Learned estimates of DFT results for known or invented materials:

Ba3RhZn (Pmmn) by ML-r2SCAN meta-GGA => ε″ (interband, 5 eV) 2.64
Ca4Ga8Pt4Sr3 (Imm2) by ML-r2SCAN meta-GGA => ε″ (interband, 5 eV) 5.48
IrSr2Y (R3m) by ML-r2SCAN+rVV10 => ε″ (interband, 5 eV) 3.18
NiPbY (P-62m) by ML-r2SCAN meta-GGA => ε″ (interband, 5 eV) 7.64
Sc6PdBi2 (Pm) by ML-r2SCAN meta-GGA => ε″ (interband, 5 eV) 8.7
CuS3Zn (P21) by ML-r2SCAN+rVV10 => ε″ (interband, 5 eV) 5.69
MoP2Zr (Imm2) by ML-r2SCAN meta-GGA => ε″ (interband, 5 eV) 12.7
CIn5Sc (P4/mmm) by ML-r2SCAN meta-GGA => ε″ (interband, 5 eV) 6.32
RhY2Zn6 (P6/mmm) by ML-r2SCAN meta-GGA => ε″ (interband, 5 eV) 7.98
SrPdSn4 (Cmcm) by ML-r2SCAN meta-GGA => ε″ (interband, 5 eV) 5.24
CoNi2Pt (P4/mmm) by ML-r2SCAN meta-GGA => ε″ (interband, 5 eV) 4.91
Se4SrTe2Zn (I-42m) by ML-r2SCAN+rVV10 => ε″ (interband, 5 eV) 6.68
Ca2NiPtGe4 (R-3) by ML-r2SCAN meta-GGA => ε″ (interband, 5 eV) 7.84
AlPdTeY2 (P4/mmm) by ML-r2SCAN meta-GGA => ε″ (interband, 5 eV) 7.79
Pd4Zr5 (I4/mmm) by ML-r2SCAN meta-GGA => ε″ (interband, 5 eV) 11.1
Au4Ga2TiZn (P4/mmm) by ML-r2SCAN meta-GGA => ε″ (interband, 5 eV) 5.92
CoGe2Sc2Zn4 (I4/mmm) by ML-r2SCAN meta-GGA => ε″ (interband, 5 eV) 10.2
IrAsTe4 (P2/m) by ML-r2SCAN+rVV10 => ε″ (interband, 5 eV) 6.46
Cd4Pt2Sn3 (C2/m) by ML-r2SCAN meta-GGA => ε″ (interband, 5 eV) 5.31
Ge4Ir4Rh (P-1) by ML-r2SCAN meta-GGA => ε″ (interband, 5 eV) 11.4
Cu2PdPt2 (I4/mmm) by ML-r2SCAN meta-GGA => ε″ (interband, 5 eV) 4.86
DyMgSb (P63mc) by ML-r2SCAN meta-GGA => ε″ (interband, 5 eV) 9.2
Ta2W3Mo2 (R-3m) by ML-r2SCAN meta-GGA => ε″ (interband, 5 eV) 20.9
BCuInNi2 (P4/mmm) by ML-r2SCAN meta-GGA => ε″ (interband, 5 eV) 9.8